Estimated by a model fitted to DFT

2H-WSe$_2$, complex of an As atom occupying a W lattice site and the W vacancy by estimated HSE06 => binding energy (positive if they attract) (Fermi level at the valence band's top) 0.47 eV